Machine-learning estimates, not calculations

[ML-estimated r²SCAN+rVV10] VH2(110) on Cu3Al(001): work of separation (WoS) = 2.8 J/m2
[ML-estimated r²SCAN+rVV10] CuSe2(010) on AgGaTe2(110) (remark: this method failed a lab check: work of separation): work of separation (WoS) = 0.3 J/m2
[ML-estimated r²SCAN+rVV10] P-3m1 Co2AlSi2(01-11) on I4mm BaSrTi2O6(100) [perovskite (110)] (remark: this method failed a lab check: work of separation): work of separation (WoS) = 1.3 J/m2
[ML-estimated r²SCAN+rVV10] Ta5B6(010) on InGaSb2(001) [zincblende (100)] (remark: this method failed a lab check: work of separation): work of separation (WoS) = 1.8 J/m2
[ML-estimated r²SCAN+rVV10] P4/mmm TaRu(111) on Cmcm ZrSi(111): work of separation (WoS) = 3.7 J/m2
[ML-estimated r²SCAN+rVV10] Ta5Si3(110) on RuAl(110): work of separation (WoS) = 4.6 J/m2
[ML-estimated r²SCAN+rVV10] PtSi(101) on HfSiO4(100) (remark: this method failed a lab check: work of separation): work of separation (WoS) = 0.9 J/m2
[ML-estimated r²SCAN+rVV10] YZn(100) on Co2AlSi2(11-20): work of separation (WoS) = 3 J/m2
[ML-estimated r²SCAN+rVV10] hexagonal NbN(10-11) on Ti2AlN(0001): work of separation (WoS) = 4 J/m2
[ML-estimated r²SCAN+rVV10] I4/mmm TiAl3(101) on P4/nmm HfSiS(001): work of separation (WoS) = 1.3 J/m2
[ML-estimated r²SCAN+rVV10] Nb4O5(101) on RbH(100) (remark: this method failed a lab check: work of separation): work of separation (WoS) = 1.2 J/m2
[ML-estimated r²SCAN+rVV10] Im-3m W(111) on R-3m TlSbTe2(0001) (remark: this method failed a lab check: work of separation): work of separation (WoS) = 1.5 J/m2